Machine-learning estimates, not calculations

When a complex of S occupying one O site and Sn at a site normally held by Zn at nearest-neighbour separation in wurtzite ZnO is calculated with surrogate HSE06 (remark: shallow levels aren't counted), the depth of the +1/0 level below the CBM is 0.07 eV.
When the O_Ge-Si_Ge pair in diamond-cubic Ge in Fd-3m is calculated with estimated HSE06 (remark: shallow levels aren't counted), the +1/0 transition level relative to the CBM (downward) is 0.53 eV.